Machine-learning estimates, not calculations

Ag migration by the vacancy mechanism in TiO2 [I41/amd] (anatase, on Ti's site, paired with a vacancy of Ti, charge -6) was studied in surrogate HSE06, where its migration barrier equals 2.15 eV.
Sc(Mo) diffusing via V(Mo) in bcc Mo was studied in ML-predicted r2SCAN, where its migration energy equals 1.53 eV.
Within ML-predicted r2SCAN, Fe migration by the vacancy mechanism in ZnSe [F-43m] (zinc-blende, on Zn's site, paired with a vacancy of Zn, charge -1) is found to have an energy barrier for diffusion (excluding formation) of 1.39 eV.
K_i, q = +1 in Ge [Fd-3m] (diamond-cubic) was studied in ML-estimated r2SCAN, where its kinetic barrier to long-range diffusion equals 1.32 eV.
Within estimated r2SCAN, interstitial Ag atoms in the +1 charge state in C [Fd-3m] (diamond-cubic) is found to have a migration barrier of 2.28 eV.
Within surrogate HSE06, interstitial Mn atoms in the +2 charge state in Sc2O3 [Ia-3] (bixbyite) is found to have a long-range migration barrier of 1.12 eV.
Interstitially diffusing Ga, q = +3 in Cu2O (cuprite) was studied in estimated r2SCAN, where its migration barrier equals 0.49 eV.
Within estimated r2SCAN, In atom at an interstitial site in the +3 charge state in HfO2 [Pca21] (polar orthorhombic) is found to have an activation energy for migration of 2.11 eV.